Machine-learning estimates, not calculations

wurtzite AlN [P63mc], Hf on Al's site next to Na on Al's site by ML-estimated HSE06 → complex binding energy (p-type limit, E$_{F}$ = E$_{v}$, energy cost of separating the pair) -0.05 eV
monoclinic HfO$_{2}$ [No. 14], $\mathrm{O_{i}}$-$\mathrm{Ba_{Hf}}$ associate by ML-estimated HSE06 → complex binding energy (($\mathrm{Ba_{Hf}}$-$\mathrm{O_{i}}$)′′′′ from $\mathrm{Ba_{Hf}}$′′ + $\mathrm{O_{i}}$′′, energy cost of separating the pair) 0.04 eV
alpha-quartz SiO$_{2}$, $\mathrm{Sn_{Si}}$-$\mathrm{Sn_{Si}}$ associate by estimated HSE06 → complex binding energy (neutral defects, energy cost of separating the pair) -0.15 eV
4H-SiC, $\mathrm{V_{Si}}$-$\mathrm{Na_{Si}}$ associate by estimated HSE06 → complex binding energy (neutral defects, energy cost of separating the pair) 2.03 eV
diamond cubic Si [No. 227], $\mathrm{N_{i}}$-$\mathrm{Mn_{Si}}$ associate by estimated HSE06 → complex binding energy (($\mathrm{Mn_{Si}}$-$\mathrm{N_{i}}$)$^{•}$ from $\mathrm{Mn_{Si}}^{×}$ + $\mathrm{N_{i}}^{•}$, energy cost of separating the pair) 1.09 eV
zinc-blende GaAs [F-43m], Ba on Ga's site next to C on As's site by surrogate HSE06 → complex binding energy (($\mathrm{Ba_{Ga}}$-$\mathrm{C_{As}}$)$^{×}$ from $\mathrm{Ba_{Ga}}^{•}$ + $\mathrm{C_{As}}$′, energy cost of separating the pair) 0.82 eV
wurtzite ZnO, $\mathrm{Cu_{i}}$-$\mathrm{Co_{i}}$ associate by ML-predicted HSE06 → complex binding energy (n-type limit, E$_{F}$ = E$_{c}$, energy cost of separating the pair) -0.26 eV
alpha-Al$_{2}$O$_{3}$, $\mathrm{Be_{i}}$-$\mathrm{Sn_{Al}}$ associate by ML-HSE06 → complex binding energy (($\mathrm{Sn_{Al}}$-$\mathrm{Be_{i}}$)$^{•}$ from $\mathrm{Sn_{Al}}$′ + $\mathrm{Be_{i}}^{••}$, energy cost of separating the pair) 2.21 eV